Learned estimates of DFT results for real and hypothetical materials (not simulated directly):

ML-r2SCAN meta-GGA run on Y3Mg2AlRu4 (I212121) finished: predicted SOC-corrected band gap = 0.00 eV
ML-r2SCAN meta-GGA run on Co7Ni7C12 (P63/mmc) finished: average phonon frequency ⟨ω⟩ = 407 1/cm